Learned estimates of DFT results (not calculations):

the monolayer SnS2/TaN(100) interface was studied in ML-r²SCAN+rVV10 with HSE06 band edges (remark: this method failed a lab check), where its n-type Schottky barrier height equals 0.34 eV. Within ML-r²SCAN+rVV10 with HSE06 band edges, monolayer phosphorene on TiS2 (remark: this method failed a lab check) is found to have an n-type Schottky barrier height of 1.31 eV. Within ML-r²SCAN+rVV10 with HSE06 band edges, the monolayer GaS/VS2 interface (remark: this method failed a lab check) is found to have an n-type Schottky barrier height of 1.96 eV. the monolayer PbI2/RhTe2 interface was studied in ML-r²SCAN+rVV10 with HSE06 band edges (remark: this method failed a lab check), where its n-type Schottky barrier height equals 0.78 eV. Within ML-r²SCAN+rVV10 with HSE06 band edges, the monolayer PtSe2/NbS2 interface (remark: this method failed a lab check) is found to have an n-type Schottky barrier height of 1.56 eV. the monolayer HfS2/PdBi2 interface was studied in ML-r²SCAN+rVV10 with HSE06 band edges (remark: this method failed a lab check), where its n-type Schottky barrier height equals 0.24 eV. the monolayer ZrSe2/Zn(0001) interface was studied in ML-r²SCAN+rVV10 with HSE06 band edges (remark: this method failed a lab check), where its n-type Schottky barrier height equals 0.25 eV. Within ML-r²SCAN+rVV10 with HSE06 band edges, the monolayer MoSSe (S side down)/HfSiS interface (remark: this method failed a lab check) is found to have an n-type Schottky barrier height of 0.48 eV. Within ML-r²SCAN+rVV10 with HSE06 band edges, the monolayer WS2/Ru(0001) interface (remark: this method failed a lab check) is found to have an n-type Schottky barrier height of 0.78 eV. the monolayer MoTe2/AuIn2(111) interface was studied in ML-r²SCAN+rVV10 with HSE06 band edges (remark: this method failed a lab check), where its n-type Schottky barrier height equals 0.53 eV. Within ML-r²SCAN+rVV10 with HSE06 band edges, the monolayer Sb2Te3/Zn(10-10) interface (remark: this method failed a lab check) is found to have an n-type Schottky barrier height of -0.15 eV. the monolayer ZrNCl/PdBi2 interface was studied in ML-r²SCAN+rVV10 with HSE06 band edges (remark: this method failed a lab check), where its n-type Schottky barrier height equals 0.14 eV. the monolayer MoTe2/Au(111) interface was studied in ML-r²SCAN+rVV10 with HSE06 band edges (remark: this method failed a lab check), where its n-type Schottky barrier height equals 0.62 eV. the monolayer HfSe2/Ru(0001) interface was studied in ML-r²SCAN+rVV10 with HSE06 band edges (remark: this method failed a lab check), where its n-type Schottky barrier height equals 0.26 eV. Within ML-r²SCAN+rVV10 with HSE06 band edges, the monolayer HfS2/IrO2(110) interface (remark: this method failed a lab check) is found to have an n-type Schottky barrier height of 0.98 eV. monolayer Bi2Te3 on NbN(100) was studied in ML-r²SCAN+rVV10 with HSE06 band edges (remark: this method failed a lab check), where its n-type Schottky barrier height equals -0.89 eV. monolayer WSSe (Se side down) on CoSi2(110) was studied in ML-r²SCAN+rVV10 with HSE06 band edges (remark: this method failed a lab check), where its n-type Schottky barrier height equals 1.10 eV. monolayer MoSe2 on TaN(100) was studied in ML-r²SCAN+rVV10 with HSE06 band edges (remark: this method failed a lab check), where its n-type Schottky barrier height equals 0.46 eV. Within ML-r²SCAN+rVV10 with HSE06 band edges, monolayer phosphorene on Rh(111) (remark: this method failed a lab check) is found to have an n-type Schottky barrier height of 0.48 eV. monolayer PtTe2 on Sc(10-10) was studied in ML-r²SCAN+rVV10 with HSE06 band edges (remark: this method failed a lab check), where its n-type Schottky barrier height equals 1.28 eV. Within ML-r²SCAN+rVV10 with HSE06 band edges, the monolayer ZrNCl/Pd(111) interface (remark: this method failed a lab check) is found to have an n-type Schottky barrier height of 0.27 eV. the monolayer InSe/Ni(111) interface was studied in ML-r²SCAN+rVV10 with HSE06 band edges (remark: this method failed a lab check), where its n-type Schottky barrier height equals 0.35 eV. monolayer BiOBr on Pb(110) was studied in ML-r²SCAN+rVV10 with HSE06 band edges (remark: this method failed a lab check), where its n-type Schottky barrier height equals -0.46 eV. the monolayer Bi2Se3/Ti3C2Cl2 interface was studied in ML-r²SCAN+rVV10 with HSE06 band edges (remark: this method failed a lab check), where its n-type Schottky barrier height equals -0.62 eV.